Machine-learning estimates, not calculations

Task: estimate the ML-predicted r2SCAN+rVV10 result for cubic NdSe(100) on tetragonal InGaAs2(001) [zincblende (100)] (remark: this method failed a lab check: work of separation).
Answer: interface separation energy 1.3 J/m2

Q: What does ML-predicted r2SCAN+rVV10 give for tetragonal ZnSnAs2(110) on cubic K2SnCl6(110)?
A: The interface separation energy is 0.3 J/m2.

Q: What does ML-predicted r2SCAN+rVV10 give for pyrite-type PdSb2(111) on hexagonal ScB2(0001)?
A: The interface separation energy is 3 J/m2.

Q: What does ML-predicted r2SCAN+rVV10 give for B2 TiTc(110) on orthorhombic TcP3(100) (remark: this method failed a lab check: work of separation)?
A: The interface separation energy is 3.7 J/m2.

Q: What does ML-predicted r2SCAN+rVV10 give for tetragonal XeIF7(001) on TiO2(112) [I41/amd]?
A: The interface separation energy is 0.2 J/m2.

Q: What does ML-predicted r2SCAN+rVV10 give for I4/mmm Y2BiO2(103) on Fm-3m La(100)?
A: The interface separation energy is 1.7 J/m2.

Q: What does ML-predicted r2SCAN+rVV10 give for WC-type ZrTe(11-20) on fcc Pd(100)?
A: The interface separation energy is 3.2 J/m2.

Task: estimate the ML-predicted r2SCAN+rVV10 result for Pm-3m NiAl(110) on C2/c Li3TaO4(001) (remark: this method failed a lab check: work of separation).
Answer: interface separation energy 1 J/m2